# Learned estimates of DFT results for possibly hypothetical materials

Q: What does ML-r2SCAN give for Zr10Sc9C20 (space group R-3m, rhombohedral)?
A: The energy of formation is -0.71 eV/atom.

Task: estimate the ML-r2SCAN result for amorphous Si₀.₃₉Ti₀.₃₉Mg₀.₂₂O₀.₉₄₆N₀.₅₅₆ (remark: a learned potential made the glass).
Answer: estimated gap with tail states 2.07 eV

Task: estimate the ML-r2SCAN+U result for Ni2V6Cs4O7F15 (space group P21, monoclinic).
Answer: hole mass 17.9 m_e

Q: What does ML-r2SCAN give for Tl4SrSi4Te9 (space group R3c, rhombohedral)?
A: The hole mass is 1.33 m_e.